Machine-learning estimates for known or invented materials.

Formula, Space group, Theory, Shear modulus of elasticity [GPa]
AsNi₄Te₂, "I4/mmm, #139", ML-r²SCAN, 27.8
Br₅MgY₄, "C2/m, #12", ML-r2SCAN+rVV10, 15.9
BWY₂, "P-42m, #111", ML-r²SCAN, 35.5
AlF₆GaZn, "P312, #149", ML-r²SCAN, 14.5